Calculated results with some random noise added

Compound	Symmetry	System	Functional	Trap level E_t − E_v (2+/0) [eV]
monoclinic hafnium(IV) oxide	P21/c	Sn_Hf–Sc_Hf complex	approximate DFT-HSE06	0.12